ML-r2SCAN with HSE06 band edges gives the Zr$_{6}$FeAl$_{2}$/α-Ga$_{2}$O$_{3}$(0001) interface (remark: this method failed a lab check) an n-type Schottky barrier of -0.01 eV.